Task: estimate the ML-r2SCAN with HSE06 band edges result for Y3Ge5 on a BAs(001) substrate (remark: this method failed a lab check).
Answer: Ec − EF at the interface 1.17 eV

Task: estimate the ML-r2SCAN with HSE06's shift result for amorphous Hf73B27 oxide (remark: a learned potential made the glass; this method failed a lab check).
Answer: predicted optical band gap Eg from the Tauc plot 5.65 eV

Task: estimate the ML-r2SCAN+rVV10 with HSE06 band edges result for the Ni(111)–Ta2O5(110) interface.
Answer: Ec − EF at the interface 1.87 eV

Q: What does ML-r2SCAN+rVV10 give for ordered K1.5Cs0.5InCl3 (C2/m, no. 12)?
A: The hole effective mass mh* is 9.3 mₑ.

Q: What does ML-r2SCAN give for the (100) surface of CaSc2In3 (P4/mmm)?
A: The surface energy σ is 1.08 J/m².

Q: What does ML-r2SCAN give for crystalline Ta3WN4 on a HfO2 substrate (remark: a learned potential made the glass; this method failed a lab check)?
A: The effective work function is 4.70 eV.

Q: What does ML-r2SCAN+rVV10 with HSE06 band edges give for Fm-3m TbTe(100) on I41/amd GdVO4(100) (remark: this method failed a lab check; 4f levels left out)?
A: The Ec − EF at the interface is 0.34 eV.

Q: What does ML-r2SCAN give for Ba2Zn3In2 (C2/m, no. 12)?
A: The predicted electronic band gap is 0.00 eV.